Predictions of a model fitted to DFT for known or invented materials.

With ML-r2SCAN+rVV10, we obtain for Pm-3m ZrIr3(100) on P-6m2 MoP(0001) (remark: this method failed a lab check) a W_sep of 6.03 J/m². With ML-r2SCAN+rVV10, we obtain for KPrS₂(0001)/ZnSe₂(110) (remark: this method failed a lab check) a W_sep of 0.36 J/m². Calculations on Cmcm TiSi2(021) on F-43m ZnSe(110) with ML-r2SCAN+rVV10 (remark: this method failed a lab check) yield a W_sep of 0.71 J/m². Calculations on Sr₂Ta₂O₇(010)/SnF₄(001) with ML-r2SCAN+rVV10 (remark: this method failed a lab check) yield a W_sep of 0.30 J/m². With ML-r2SCAN+rVV10, we obtain for R-3 ZnPtF6(01-12) on R-3m KErTe2(10-14) (remark: this method failed a lab check) a W_sep of 0.78 J/m². With ML-r2SCAN+rVV10, we obtain for Ti₅Al₂C₃(0001)/ZrAl₃(001) (remark: this method failed a lab check) a W_sep of 3.94 J/m². With ML-r2SCAN+rVV10, we obtain for Au(100)/CaO(100) (remark: this method failed a lab check) a W_sep of 0.87 J/m². Calculations on W₂B(101)/Ta₃N₅(001) with ML-r2SCAN+rVV10 (remark: this method failed a lab check) yield a W_sep of 3.57 J/m². Calculations on TiAlN₂(001) [rock salt (100)]/RuAl(110), coincidence cell 4 with ML-r2SCAN+rVV10 (remark: this method failed a lab check) yield a W_sep of 3.49 J/m². Calculations on MgB₂(101̄1)/CuInTe₂(110) with ML-r2SCAN+rVV10 (remark: this method failed a lab check) yield a W_sep of 1.15 J/m². Calculations on Cmcm Hf3AlN(001) on Fm-3m Cs2ZrCl6(100), fit 2 with ML-r2SCAN+rVV10 (remark: this method failed a lab check) yield a W_sep of 0.30 J/m². Calculations on Fm-3m BaO(100) on P4/nmm TmOI(001) with ML-r2SCAN+rVV10 (remark: this method failed a lab check) yield a W_sep of 0.28 J/m². With ML-r2SCAN+rVV10, we obtain for NiBr₂(0001)/ZrSi(010) (remark: this method failed a lab check) a W_sep of 0.48 J/m². With ML-r2SCAN+rVV10, we obtain for Ti₃AlC₂(0001)/TiCoSb(110) (remark: this method failed a lab check) a W_sep of 3.77 J/m². With ML-r2SCAN+rVV10, we obtain for Ia-3 Gd2O3(110) on P3221 SiO2(10-10) (remark: this method failed a lab check) a W_sep of 3.06 J/m². Calculations on Im-3m Ta(110) on P63/mmc BaAgP(10-10) with ML-r2SCAN+rVV10 (remark: this method failed a lab check) yield a W_sep of 2.20 J/m². Calculations on Mg(0001)/CuInS₂(101) with ML-r2SCAN+rVV10 (remark: this method failed a lab check) yield a W_sep of 1.18 J/m². Calculations on V₂GaC(0001)/RbSmS₂(0001) with ML-r2SCAN+rVV10 (remark: this method failed a lab check) yield a W_sep of 0.30 J/m². With ML-r2SCAN+rVV10, we obtain for Nb₃Pt(111)/Ir₄Si₅(100) (remark: this method failed a lab check) a W_sep of 4.46 J/m². With ML-r2SCAN+rVV10, we obtain for Au(111)/monoclinic BiVO₄(110), coincidence cell 3 (remark: this method failed a lab check) a W_sep of 0.51 J/m². Calculations on 4H SiC(112̄0)/MoSe₂(0001) with ML-r2SCAN+rVV10 (remark: this method failed a lab check) yield a W_sep of 0.45 J/m². With ML-r2SCAN+rVV10, we obtain for YSe(100)/Al(100) (remark: this method failed a lab check) a W_sep of 1.29 J/m². With ML-r2SCAN+rVV10, we obtain for Li₂CN₂(101)/SrTl(110) (remark: this method failed a lab check) a W_sep of 0.63 J/m². With ML-r2SCAN+rVV10, we obtain for Sn(110)/Pd₇Se₂(100) (remark: this method failed a lab check) a W_sep of 2.61 J/m².